Estimates, from a fitted model

Each compound, then its ML-estimated formation enthalpy [eV atom⁻¹]
NiSc2Zn2, -0.48
CsMg3BH10, -0.32
Al2F8Mg, -3.9
AlTi2Ni, -0.42
Li2O7S2, -1.9
cerium oxyfluoride, -4.1
H3O6PrZr3, -2.8
NNdO5Si2V2, -2.7
Rb4ZrNiC4O11, -2.0
Cd2In6Se11, -0.64
Pd8Si, -0.27
Rb8Co3CuF16, -2.7
ClH2KO, -1.5
K0.04Na1.96CrO4 (space group Cmcm), -2.0
Se3Sn7 (space group Im-3m, no. 229), -0.26
MoN2, -0.25
Cr0.9In0.1Te1.6, -0.38
MnH2, -0.12
Mn2Te7Yb2, -0.8
YbFe6Ga6, -0.29
Pd3Pt5Sb3Ti9, -0.8
N9Si6Tb, -1.3
Se0.95Te0.05 (space group P3_121, no. 152), 0.01
FeLaNb11, 0.02
Li6S4Zn, -1.4
I2O9Pb4, -0.9
Br4FeRb, -1.2
AuHO2, -0.41
SrSiH6, -0.20
Au2Cr3O21Y9, -3.1
CaP2, -0.9
ErIO, -3.0